We used a machine-learned model to estimate what the named method would give for every value below; these are not calculations or measurements. Some random noise has been added.

The relaxed interfacial work of separation for Pd(001) in contact with Al2O3(11-20) (corundum structure) across an interface containing 8.4e14 atoms/cm² of S (remark: this method failed a lab check: a work of adhesion's change between two substrates), according to ML-predicted r2SCAN+rVV10, is 0.6 J/m².
Property: work of separation; system: a layer of Mo(110) on a substrate of ScB2(10-11) (aluminium diboride structure) with Cl impurities at 1.1e15 cm⁻² sandwiched between them (remark: not checked against measurements); ML-predicted r2SCAN value: 1.0 J/m².
ML-predicted r2SCAN+rVV10 | β-gallia-type Ga2O3(100) coated with Rh(111), with Cl at a coverage of 0.44 ML at the boundary (remark: this method failed a lab check: a work of adhesion's change between two substrates) | relaxed work of adhesion | 0.5 J/m²
Here the interfacial work of separation (both surfaces relaxed, impurity retained by the one that binds it more strongly) for the interface between Tl(0001) and ζ-Fe2N-type W2C(101) containing an amount of S equivalent to 1.23 ML (remark: not checked against measurements) is given by ML-predicted r2SCAN as 0.6 J/m².
For the relaxed work of adhesion of an interface holding a sheet density of 5.9e14 N atoms per cm² between Nb(110) and SrO-ended cubic perovskite-type SrTiO3(001) (remark: this method failed a lab check: a work of adhesion's change between two substrates), ML-predicted r2SCAN+rVV10 yields 1.44 J/m².
According to ML-predicted r2SCAN+rVV10, the interfacial work of separation for a layer of Ni(111) on a substrate of Ta-ended TaN(0001) (ε-TaN structure) with 8.6 atoms of F per square nanometre sandwiched between them (remark: this method has passed no lab check, and failed one on pairs that react) equals 1.1 J/m².
The relaxed adhesion energy (work per area to split the interface, minimized over which surface keeps the impurity) for corundum-type In2O3(01-12) coated with Cu(111), with 8.7e14 atoms/cm² of Cr at the boundary (remark: not checked against measurements), according to ML-predicted r2SCAN, is 2.21 J/m².
With ML-predicted r2SCAN+rVV10, the relaxed work of separation (impurity left on the energetically preferred surface) for the In(101)/C49-type ZrSi2(001) boundary decorated with B at an areal density of 7.3 nm^-2 (remark: this method has passed no lab check, and failed one on pairs that react) is about 1.1 J/m².
Q: What is the ML-predicted r2SCAN+rVV10 interfacial work of separation for the Pt(001)/SrMoO4(112) (scheelite structure) junction incorporating S at a coverage of 0.38 ML (remark: this method failed a lab check: a work of adhesion's change between two substrates)? A: about 0.5 J/m2.
We report the ML-predicted r2SCAN relaxed work of separation (cost per unit area of detaching the film, with the impurity on the more favourable face) for the Fe(110)/α-MoB-type MoB(112) boundary decorated with an amount of C equivalent to 0.45 ML (remark: not checked against measurements) as 3.71 J/m2.
Property: film-substrate work of separation (including relaxation, with the impurity remaining on the surface where it is more stable); system: an interface holding a sheet density of 5.5e14 O atoms per cm² between Ir(111) and Pd2Si(0001) (Fe2P structure) (remark: not checked against measurements); ML-predicted r2SCAN value: 1.5 J/m².
The ML-predicted r2SCAN+rVV10 result for the work of separation of a layer of Bi(0001) on a substrate of tetragonal zirconia-type ZrO2(101) with O at 5.1 atoms per nm² sandwiched between them (remark: this method failed a lab check: a work of adhesion's change between two substrates) is 0.5 J/m².
Estimated relaxed film-substrate work of separation for La(111) bonded to rock salt-type HfC(001) with 1.14 ML of H in between (remark: not checked against measurements) (ML-predicted r2SCAN): about 1.94 J/m².
